Estimates, from a fitted model

# ML-estimated formation enthalpy [eV/atom]; ML-estimated incompressibility [gigapascals]
KMn(SO4)2 [C2/m] = -1.84 32.8
Mn6Si7Fe4O26 = -2.53 154
NaBr2N = -0.76 13.1
MgLa2O4 = -3.52 128
OsC2 = 0.23 379
CdGa1.6Al0.4S4 = -0.96 48.3
Te2Rh2SeO10 = -1.01 54
TiRh2 = -0.62 219